Estimates, from a fitted model

compound | ML-estimated phononic thermal conductivity [W m⁻¹ K⁻¹]
ScAgIn, 3.74
EuSr$_2$Bi$_2$ (P$\bar{3}$m1), 1.59
La0.712Y0.178Os4P12.02, 7.3
TiAgBiS$_4$, 0.71
GaGeP$_3$ (Pnma), 7.8
MnNiS$_6$, 4.39
Eu$_2$As$_3$P$_5$, 2.40
SmAuSn, 4.16
Rh10P8Os, 4.32
LuNiP, 6.9
ZnFeSO, 6.8
CeIn3.84PtZn0.16, 1.82
RuGe$_{0.27}$Sb$_2$Te$_{0.73}$ (Im$\bar{3}$), 1.66
GeBi3SbSe7, 0.61
ZrRbP, 4.50
SiBi$_{0.92}$Sb$_{0.08}$Te$_3$, 0.79
Rh$_5$B$_2$P$_2$ (Cmce), 4.37
CePt$_3$B$_{0.21}$Si$_{0.79}$, 2.96
Ta$_{0.4}$Nb$_{0.4}$NiSb, 3.56
Ag$_2$CoP$_3$Sn, 2.02
Zr5Mn0.05Zn0.95Sb3, 4.46
SrAl$_2$Sb$_2$, 6.2